Surrogate-model predictions

ML-estimated HSE06 gives Mg_C with a neighbouring V_C in the -4 charge state in SiC in P63mc (4H) a migration energy of 4.29 eV.